{"compound": "orthorhombic Os2IrO6(211) slab", "space_group": "Pnnm", "method": "ML-r²SCAN", "vacuum work function [eV]": 5.41}